Neural-network predictions for real and hypothetical materials.

Task: estimate the ML-r2SCAN+rVV10 result for the monolayer PtTe$_{2}$/Ru(10$\bar{1}$0) interface.
Answer: ideal work of separation (unrelaxed) 2.34 J m⁻²

Task: estimate the ML-r2SCAN with HSE06 band edges result for the Cu vacancy in SrCuSF (P4/nmm, No. 129) (under the most favorable growth conditions for the defect) (remark: further charges may be stable).
Answer: defect formation energy E^f for a mid-gap Fermi level -0.63 eV

Task: estimate the ML-r2SCAN with HSE06 band edges result for N on the O site in Cu$_{2}$SO$_{3}$ (P2$_{1}$/c, No. 14) (remark: further charges may be stable).
Answer: acceptor level (0/-) above E$_{v}$ 0.90 eV

Task: estimate the ML-r²SCAN result for C$_{6}$H$_{4}$N$_{2}$O$_{2}$S (P2$_{1}$/c, No. 14).
Answer: average electron effective mass 5.4 m₀

Q: What does ML-r²SCAN give for the (010) surface of GeSF2 (Pna21)?
A: The IP is 8.33 eV.

Q: What does ML-r²SCAN give for the (001) surface of HfAlPt (P4/nmm)?
A: The sulfur adsorption energy calculated with the r²SCAN functional is -2.67 eV.

Task: estimate the ML-HSE06 result for MgSrHf$_{2}$O$_{6}$ (R3, No. 146).
Answer: estimated energy gap 6.44 eV

Task: estimate the ML-HSE06 result for the NaCaAlTeO$_{6}$(0001) surface (P312, No. 149) (from the bulk band edges).
Answer: IP 5.99 eV

Q: What does an ML model of a dielectric-dependent hybrid + spin-orbit coupling give for the interface of SrHfO$_{3}$ with Sr$_{0.5}$Ba$_{0.5}$ZrO$_{3}$, coherently strained to (001)-oriented PbHfO$_{3}$ (remark: this method failed a lab check)?
A: The conduction band offset E$_{c}$(second layer) − E$_{c}$(first layer) is -0.83 eV.

Q: What does ML-r²SCAN give for Zr$_{3}$BiTe (P4/mbm, No. 127)?
A: The modulus of rigidity (G) is 30.2 GPa.

Q: What does ML-r²SCAN give for Ag2CdIn2S5 (I-42d)?
A: The low-frequency dielectric constant is 9.7.

Q: What does ML-r2SCAN with HSE06 band edges give for La3Sn7 on CdTe(001) (remark: this method failed a lab check)?
A: The electron barrier height is -0.07 eV.

Q: What does ML-r²SCAN give for glassy Ba$_{0.55}$Zn$_{0.45}$O (remark: a learned potential made the glass)?
A: The total dielectric constant (electronic + ionic) is 15.4.

Task: estimate the ML-DD-RSH-CAM result for S vacancy in RbAuS (Cmcm) (remark: further charges may be stable).
Answer: donor level (+/0) above E$_{v}$ 0.50 eV

Q: What does ML-r2SCAN+rVV10 give for glassy Ge$_{0.04}$Sb$_{0.09}$Te$_{0.87}$ (remark: a learned potential made the glass)?
A: The mass density ρ$_{m}$ is 5.76 g/cm3.

Task: estimate the ML-PBEsol + spin-orbit coupling result for lanthanum tritelluride (LaTe$_{3}$) (Cmcm, No. 63).
Answer: electrical resistivity at 300 K 25.7 uOhm cm